ML-estimated elastic constant C12 of SnC at 300 K: 123 GPa

The ML-estimated elastic stiffness constant C12 of In0.2Sn0.8 is roughly 43.1 GPa.